| Formula | Symmetry | Case | Functional | Remark | Result |
|---|---|---|---|---|---|
| trigonal CrGe$_3$Te$_5$ | P3m1 | neutral point defect V$_\text{Cr}$, Cr-rich | ML-r2SCAN+rVV10 | - | E$_{form}$ 1.82 eV |
| molybdenum | - | dilute Cu solute | ML-r2SCAN | - | ΔH$_{sol}$ (elemental solute reference) 1.12 eV |
| La(111) on a BaO-terminated BaZrO$_3$(001) (cubic perovskite type) substrate | - | - | ML-r2SCAN+rVV10 | this method failed a lab check | work of interfacial separation per unit area 1.05 J/m2 |
| monolayer HfSe2 on Au(100) | - | - | ML-r2SCAN+rVV10 with HSE06 band edges | this method failed a lab check | electron Schottky barrier 0.27 eV |